Neural-network predictions for materials that may not exist (not simulated directly)

Formula  Space group  Method  Remark  Result
Sn2NiGa  Amm2  ML-r2SCAN  probably metallic, and in good metals electrons carry most of the heat  minimum lattice thermal conductivity 0.654 W/(m K)
Sr₂MnInS₅  P1  ML-r2SCAN  -  log-log slope of magnetic moment versus volume 0.18